# Predictions of a model fitted to DFT for real and hypothetical materials (not first-principles results)

When double-layer CrCuP2Se6 is calculated with ML-r2SCAN+rVV10 (remark: this method failed a lab check), the work of separation is 0.274 J/m².

When the (010) surface of Co3Ga3Ge2 (P-1) is calculated with ML-r2SCAN, the work function is 4.65 eV.

When monolayer phosphorene on Nb2CS2 is calculated with ML-r2SCAN+rVV10, the unrelaxed work of separation is 0.33 J/m².

We ran ML-r2SCAN+U and HSE06 on trigonal K2NiO6Te (P-3m1, #164) and found that its static dielectric constant is 7.6.

When a N(Se) center in orthorhombic Cd2HgSeTe2 (Cmc2_1, #36) (defect formation energy minimized over growth conditions) is calculated with ML-r2SCAN+rVV10 with HSE06 band edges (remark: further charges may be stable), the formation energy with Fermi level in mid gap is 3.54 eV.

We ran ML-r2SCAN+rVV10 on rhombohedral Cl2HfNb8Y8 (R-3m, #166) and found that its estimated band gap is 0.00 eV.

When P4/mmm TaRu(101) on Fm-3m LaP(100) is calculated with ML-r2SCAN+rVV10 (remark: this method failed a lab check), the work of separation is 2.42 J/m².

When vacancy-mediated Te self-diffusion in cubic Cd4SeTe3 (P-43m, #215) (ion charge: -2, path: the easiest) is calculated with ML-r2SCAN on a learned potential's paths, the migration barrier is 1.26 eV.

We ran ML-r2SCAN on a (100)-oriented monoclinic O6OsPb2Rh surface (C2/m, #12) and found that its work function is 4.35 eV.

When monoclinic Al2AsO8P (P2_1, #4) (evaluated at temperature T = 300 K) is calculated with ML-r2SCAN, the isotopically pure lattice thermal conductivity is 5.2 W/(m K).

When tetragonal SeSnTh (P4/nmm, #129) is calculated with ML-PBEsol + SOC, the phonon-limited resistivity at 300 K is 26.1 μΩ cm.

We ran ML-r2SCAN on monoclinic Ca3GaSnZn4 (C2/m, #12) and found that its shear modulus is 33.7 GPa.

When Na4RuH6 (P4/mnc) is calculated with ML-r2SCAN, the static dielectric constant is 9.7.

When W3Bi on amorphous ZrO2 is calculated with ML-r2SCAN (remark: a learned potential made the glass; this method failed a lab check), the effective work function is 4.28 eV.

We ran ML-r2SCAN with HSE06 band edges on a C(O) center in lithium niobite (LiNbO2) (remark: further charges may be stable) and found that its transition level above valence band (0/-1) is 0.59 eV.

When tetragonal Ag2Ca4InPtZn3 (P4/mmm, #123) is calculated with ML-r2SCAN, the formation energy is -0.42 eV/atom.